Task: estimate the ML-r2SCAN+rVV10 result for the TiN(110)/1L-MoSe$_2$ junction.
Answer: unrelaxed interfacial cleavage energy 1.2 J m-2